Surrogate-model predictions

Compound; Space group; Case; Method; Result
monoclinic Ga2O3; -; H interstitial beside a Cr interstitial; ML-HSE06; energy released by the reaction Cr_i(0) + H_i(+1) → Cr_i–H_i(+1) 0.41 eV
wurtzite aluminium nitride; -; tin-for-aluminum substitution paired with the vanadium interstitial; estimated HSE06; pairing energy (energy cost of separating the pair) for Sn_{Al}^+1 + vanadium_{i}^0 ⇌ (Sn_{Al}–vanadium_{i})^+1 0.76 eV
corundum (Al2O3); -; Ca at an Al site paired with an O atom occupying an Al site; ML-estimated HSE06; fixed-charge binding energy for Ca_Al(-1) + O_Al(-2) → Ca_Al–O_Al(-3) 0.4 eV
monoclinic HfO2; P21/c; first-neighbour pair formed by the N-on-O substitution and Ag substituting for Hf; ML-estimated HSE06; association energy for Ag_Hf(-1) + N_O(-1) → Ag_Hf–N_O(-2) 1.32 eV
4H-SiC; P63mc; nearest-neighbour pair of Zn at a site normally held by C and substitutional Ge on the Si site; surrogate HSE06; defect-pair binding energy for Ge_Si(0) + Zn_C(-2) → Ge_Si–Zn_C(-2) -0.05 eV
m-ZrO2; -; vacancy of O next to interstitial Be; estimated HSE06; charge-conserving binding energy for v_O(0) + Be_i(+2) → v_O–Be_i(+2) 1.29 eV
hexagonal GaN; -; La on Ga's site next to interstitial Be; ML-predicted HSE06; binding energy (positive if they attract) (La_Ga(0) + Be_i(+2) + 2 e⁻ → La_Ga–Be_i(0)) 0.44 eV
β-Si3N4; -; C on the Si sublattice in the first coordination shell of Be on the Si sublattice; estimated HSE06; binding energy with pair and constituents neutral 1.43 eV
Hf0.5Zr0.5O2 in hafnia's polar orthorhombic form, with Hf and Zr in alternate (001) planes; -; substitutional Si on the Zr site paired with H at an interstitial site at nearest-neighbour distance; surrogate HSE06; binding energy (positive if they attract) (between neutral defects) 1.08 eV
InGaZnO4; P2/m; Mg replacing a Ga atom paired with a Si_Ga substitution, an ordered alloy; ML-HSE06; neutral binding energy 3.08 eV
low quartz (SiO2); -; K on Si's site next to Sn on Si's site; estimated HSE06; energy released by the reaction K_Si(+1) + Sn_Si(0) → K_Si–Sn_Si(+1) 0.75 eV
bixbyite In2O3; -; Be on In's site next to Y on In's site; ML-estimated HSE06; complex binding energy for total charge 0 0.28 eV
silicon; -; Zn on the Si sublattice as a nearest neighbour of interstitial Fe; ML-estimated HSE06; binding energy for Zn_Si(-2) + Fe_i(+1) → Zn_Si–Fe_i(-1) 1.3 eV